Surrogate-model predictions

Within ML-estimated r²SCAN+rVV10, Cmcm NiB(111) on R-3m KSmS2(10-11) (remark: this method failed a lab check: work of separation) is found to have a work of interfacial separation of 0.77 J/m^2.

Within ML-estimated r²SCAN+rVV10, a pyrite-type PtAs2(100)/cubic NaBr(100) stack is found to have a work of interfacial separation of 0.31 J/m^2.

Within ML-estimated r²SCAN+rVV10, the MgO(110) (rock salt type)/AgMg(110) interface (remark: this method failed a lab check: a work of adhesion's change between two substrates) is found to have a work of separation (WoS) of 1.67 J/m^2.

Imm2 Cu2GeTe3(101) on Fd-3m Ge(111) was studied in ML-estimated r²SCAN+rVV10 (remark: this method failed a lab check: work of separation), where its work of interfacial separation equals 1.73 J/m^2.

P-3m1 MgBr2(0001) on Pnma SrY2O4(100) was studied in ML-estimated r²SCAN+rVV10, where its work of interfacial separation equals 0.29 J/m^2.

P21/m HfTe3(001) on P-3m1 La2O2S(01-11) was studied in ML-estimated r²SCAN+rVV10 (remark: this method failed a lab check: work of separation), where its work of interfacial separation equals 0.55 J/m^2.

a β-Mo2N(001)/cubic LaSe(100) stack was studied in ML-estimated r²SCAN+rVV10, where its work of interfacial separation equals 1.89 J/m^2.

a hexagonal WN(0001)/fluorite CaF2(110) stack was studied in ML-estimated r²SCAN+rVV10 (remark: this method failed a lab check: work of separation), where its work of interfacial separation equals 0.76 J/m^2.

a C15 HfMo2(111)/tetragonal AgAlSe2(101) stack was studied in ML-estimated r²SCAN+rVV10 (remark: this method failed a lab check: work of separation), where its work of interfacial separation equals 2.43 J/m^2.

Within ML-estimated r²SCAN+rVV10, a rutile RuO2(110)/hexagonal AlB2(10-12) stack is found to have a work of interfacial separation of 4.22 J/m^2.

a TiSi2(010) [Cmcm]/tetragonal Cu2ZnGeSe4(103) stack was studied in ML-estimated r²SCAN+rVV10 (remark: this method failed a lab check: work of separation), where its work of interfacial separation equals 1.71 J/m^2.

a cubic MgAg(100)/hexagonal LiO(10-12) stack was studied in ML-estimated r²SCAN+rVV10 (remark: this method failed a lab check: work of separation), where its work of interfacial separation equals 5.04 J/m^2.

a cubic CuCl(110)/cubic Li3Sb(110) stack was studied in ML-estimated r²SCAN+rVV10, where its work of interfacial separation equals 0.85 J/m^2.

a tetragonal W5Si3(100)/cubic YZn(100) stack was studied in ML-estimated r²SCAN+rVV10, where its work of interfacial separation equals 3.13 J/m^2.

a cubic KTaO3(110)/rhombohedral SrCN2(11-20) stack was studied in ML-estimated r²SCAN+rVV10, where its work of interfacial separation equals 0.77 J/m^2.

Within ML-estimated r²SCAN+rVV10, a trigonal La2O3(01-11)/cubic SrF2(111) stack is found to have a work of interfacial separation of 0.87 J/m^2.

Within ML-estimated r²SCAN+rVV10, a monoclinic Co2Al9(001)/orthorhombic PtGe2(110) stack is found to have a work of interfacial separation of 2.25 J/m^2.

the LiNbO3(11−20) (lithium niobate type)/Hf(0001) interface was studied in ML-estimated r²SCAN+rVV10 (remark: this method failed a lab check: a work of adhesion's change between two substrates), where its work of separation (WoS) equals 2.78 J/m^2.

Within ML-estimated r²SCAN+rVV10, Pm-3m Cu3Au(111) on Pnnm RuAs2(001) (remark: this method failed a lab check: work of separation) is found to have a work of interfacial separation of 2.28 J/m^2.

Within ML-estimated r²SCAN+rVV10, Fm-3m Pt(111) on Pbca ZnSb(010) (remark: this method failed a lab check: work of separation) is found to have a work of interfacial separation of 2.64 J/m^2.

Within ML-estimated r²SCAN+rVV10, an orthorhombic Zr3AlN(001)/zircon-type GdVO4(110) stack (remark: this method failed a lab check: work of separation) is found to have a work of interfacial separation of 2.08 J/m^2.

a tetragonal Cu2ZnGeSe4(001)/zinc-blende BeTe(100) stack was studied in ML-estimated r²SCAN+rVV10, where its work of interfacial separation equals 0.97 J/m^2.

Within ML-estimated r²SCAN+rVV10, an orthorhombic NbB(010)/tetragonal ZnF2(110) stack (remark: this method failed a lab check: work of separation) is found to have a work of interfacial separation of 2.04 J/m^2.

Within ML-estimated r²SCAN+rVV10, a rhombohedral Ti2O3(0001)/D03 LaMg3(111) stack is found to have a work of interfacial separation of 1.95 J/m^2.

a fluorite-type PtIn2(111)/PbFCl-type LaSF(101) stack was studied in ML-estimated r²SCAN+rVV10 (remark: this method failed a lab check: work of separation), where its work of interfacial separation equals 0.69 J/m^2.

Within ML-estimated r²SCAN+rVV10, a cubic ZrRu(100)/rock-salt LaBi(100) stack is found to have a work of interfacial separation of 3 J/m^2.

the Na2O(110) (antifluorite type)/Pt3Sn(111) interface was studied in ML-estimated r²SCAN+rVV10 (remark: this method failed a lab check: a work of adhesion's change between two substrates), where its work of separation (WoS) equals 1.16 J/m^2.

a tetragonal Mo5Ge3(110)/CsCl-type YbPd(111) stack was studied in ML-estimated r²SCAN+rVV10, where its work of interfacial separation equals 3.14 J/m^2.

a monoclinic NbTe2(20-1)/orthorhombic TiSi(001) stack was studied in ML-estimated r²SCAN+rVV10, where its work of interfacial separation equals 1.35 J/m^2.

Within ML-estimated r²SCAN+rVV10, Pm-3m NiAl(110) on R-3c IrF3(10-14) (remark: this method failed a lab check: work of separation) is found to have a work of interfacial separation of 3.11 J/m^2.

Within ML-estimated r²SCAN+rVV10, a tetragonal FePt(101)/hexagonal Ru(10-11) stack is found to have a work of interfacial separation of 4.71 J/m^2.

Fd-3m YPt2(111) on R-3m B6O(0001) was studied in ML-estimated r²SCAN+rVV10 (remark: this method failed a lab check: work of separation), where its work of interfacial separation equals 4.56 J/m^2.